ML-DFT-r2SCAN predicts that Zr$_5$Si$_3$Pb$_6$O$_{22}$ (Pmmm, orthorhombic) has an estimated least direct gap slope with log volume of 0.72 eV. ML-DFT-r2SCAN gives NaSb$_5$O$_8$ (P-1, triclinic) an estimated least direct gap slope with log volume of 1.77 eV. ML-DFT-r2SCAN predicts that YInS$_2$ (R3m, rhombohedral) has an estimated least direct gap slope with log volume of 3.62 eV. ML-r2SCAN+U gives BaInF5 (barium indium fluoride) (P2_1/c, no. 14) an estimated least direct gap slope with log volume of -3.20 eV.